The ML-estimated lattice thermal conductivity characteristic of Zr₅GeBi₃ (P6₃/mcm) is 2.00 W m⁻¹ K⁻¹.